Learned estimates of DFT results for possibly hypothetical materials

With ML-r2SCAN+rVV10, we obtain for MoH2Ir7OsN6 (space group P4mm) an estimated VBM–CBM gap of 0.00 eV.
With ML-r2SCAN+rVV10, we obtain for hexagonal C(0001) on top of orthorhombic MgTe2O5(010) (remark: this method failed a lab check) a W_sep of 0.27 J/m^2.